Values estimated by a neural network for materials that may not exist (not first-principles results)

Calculations on a solid solution of yttrium in copper at a temperature of 700 K with ML-r2SCAN yield a free energy of segregation to grain boundaries of -1.42 eV. Calculations on KTaO3/PbSnO3 on CaZr0.75Ti0.25O3(001) with an ML model of a dielectric-dependent hybrid + SOC (remark: this method failed a lab check) yield an electron barrier from the first layer into the second of 0.02 eV. Calculations on a (001) slab of Mn6SnSbTe (#107) with an ML model of the study of adsorption in HSE06 (starting from r2SCAN's structures) yield an adsorption energy of H2O by HSE06 of -0.40 eV. With ML-r2SCAN, we obtain for Ba2Zn3Se4Br14 (#62) an electronic permittivity by r2SCAN of 4.07. Calculations on Fe2AuSn (P4/mmm) with ML-r2SCAN yield an estimated band gap of 0.00 eV. Calculations on a solid solution of lithium in palladium at a temperature of 750 K with ML-r2SCAN yield a free energy of segregation to grain boundaries of -0.01 eV. With ML-HSE06, we obtain for SrAg2Sn7Se5S11 (C2) an estimated band gap of 1.81 eV. With ML-r2SCAN+rVV10, we obtain for the interface between Rh(001) and MgB2(10−11) (aluminium diboride structure) (remark: this method failed a lab check) a work of separation of 4.43 J/m². With ML-r2SCAN+rVV10, we obtain for amorphous Si0.66Al0.2P0.14O1.97 (remark: a learned potential made the glass) a Young's modulus of 68 GPa. Calculations on amorphous As17Se83 with ML-r2SCAN+D3 (remark: a learned potential made the glass) yield a formation energy of 0.05 eV/atom. Calculations on Ac2(CN2)Se2 (#12) with ML-r2SCAN yield an energy of formation of -1.64 eV per atom. Calculations on NiCoFeF6 (#102) with ML-r2SCAN+U and HSE06 yield a static permittivity of 5.87. Calculations on amorphous silicon magnesium oxynitride (Mg/(Si+Mg) = 0.04, N/(N+O) = 0.37) with ML-r2SCAN+rVV10 (remark: a learned potential made the glass) yield a formation energy of -2.15 eV/atom. With ML-r2SCAN+rVV10, we obtain for C10H10I2O2 (#9) a mean electron mass of 3.9 electron masses. Calculations on a (211) slab of Ni3Ir (#139) with ML-r2SCAN yield a surface energy of 2.48 J/m². Calculations on ScCuAg (#107) with ML-r2SCAN yield a plasma frequency of 4.49 eV. With ML-r2SCAN with HSE06 band edges, we obtain for a magnesium atom occupying a terbium lattice site in Tb2Ti2O5S2 (#139) (growth conditions most conducive to defect formation) (remark: further charges may be stable) a formation energy with Fermi level in mid gap of 1.21 eV. Calculations on Ga2AsPO6 (#148) with ML-r2SCAN and r2SCAN+rVV10 yield a static permittivity of 10.3. With ML-HSE06 + SOC, we obtain for In0.8125Ga0.1875P/MgS0.25Se0.75 (substrate: InP(001)) (remark: this method failed a lab check) a hole barrier from the first layer into the second of 1.45 eV. Calculations on MgSc16FeNi4 (#12) with ML-r2SCAN yield an estimated band gap of 0.00 eV. With ML-HSE06, we obtain for Mn2Zn3MoO8 (#2) an estimated band gap of 1.69 eV. With ML-r2SCAN, we obtain for Li6GeMoS8 (#186) (at a temperature of 300 K) an isotopically pure lattice thermal conductivity of 2.73 W/(m K). Calculations on a (001) slab of CaFe2As2 (calcium iron arsenide) (#139) with ML-r2SCAN yield a surface energy of 0.67 J/m². Calculations on Cd(0001)/monolayer ZrS2 with ML-r2SCAN+rVV10 with HSE06 band edges (remark: this method failed a lab check) yield an electron barrier of 0.27 eV.